| formula | symmetry | functional | result |
|---|---|---|---|
| La2PtAu3 | Pmm2 | ML-r²SCAN | shear modulus of elasticity 17 GPa |
| Nb2Zn2In | Cmmm | ML-r²SCAN | bulk resistivity at room temperature 24 μΩ cm |